Estimates for ideal, clean interfaces

crystal  theory  remark  interfacial work of separation [J/m^2]
cubic AlP (110) grown on γ-Sr2GeSe4 (100)  ML-estimated r²SCAN+rVV10  -  0.58
face-centered cubic Pt (100) grown on trigonal SnSe2 (0001)  ML-estimated r²SCAN+rVV10  this method failed a lab check: work of separation  2.04
Cu3Au-type VIr3 (111) grown on cubic Rb2S (111)  ML-estimated r²SCAN+rVV10  this method failed a lab check: work of separation  0.8
Pm-3n Nb3Ge(110) on Cmcm Pd3S(001)  ML-estimated r²SCAN+rVV10  -  4.94